{"compound": "4H-SiC(000-1)–LaRh2 interface", "method": "ML-r²SCAN with HSE06 band edges", "remark": "this method failed a lab check", "Schottky barrier to the conduction band [eV]": 1.27}
{"compound": "a-SiO2/a-HfO2 heterostructure with a ternary oxide interlayer of 75 cation% Tm and 25 cation% La", "method": "ML-r2SCAN", "remark": "a learned potential made the glass; this method failed a lab check; the HfO2 is largely crystalline", "ΔVt [V]": -0.359}
{"compound": "orthorhombic Si2N2O(110) covered by cubic TiIr3(100), coincidence cell 2", "method": "ML-r²SCAN+rVV10 with HSE06 band edges", "remark": "this method failed a lab check", "Schottky barrier to the conduction band [eV]": 3.93}
{"compound": "orthorhombic CaBiNbO5", "space_group": "#61", "method": "ML-r2SCAN", "compression modulus [GPa]": 68}
{"compound": "CdTe(001)–RhGa interface", "method": "ML-r²SCAN with HSE06 band edges", "remark": "this method failed a lab check", "Schottky barrier to the conduction band [eV]": 0.44}
{"compound": "triclinic SiC9", "space_group": "#1", "method": "ML-HSE06", "predicted energy band gap [eV]": 0.47}
{"compound": "orthorhombic Pd2Al2GeSi", "space_group": "#62", "method": "ML-r2SCAN", "predicted energy band gap [eV]": 0.00}
{"compound": "In0.5625Ga0.4375As0.125P0.875/GaAs on Si0.25Ge0.75(001)", "method": "ML-HSE06+SOC", "remark": "this method failed a lab check", "CBO (GaAs relative to In0.5625Ga0.4375As0.125P0.875) [eV]": -0.03}
{"compound": "amorphous Ta43Sn42Hf15 oxide", "method": "ML-r²SCAN+rVV10", "remark": "a learned potential made the glass", "Young's modulus (Y) [GPa]": 114}
{"compound": "monoclinic LaBiMgSiO6", "space_group": "#4", "method": "ML-r2SCAN", "CBM effective mass [mₑ]": 0.86}
{"compound": "orthorhombic strontium hexafluorozirconate", "space_group": "#67", "method": "ML-r2SCAN", "CBM effective mass [mₑ]": 10.7}
{"compound": "monoclinic SrYb2Ge3O10", "space_group": "#11", "method": "ML-HSE06", "predicted energy band gap [eV]": 4.98}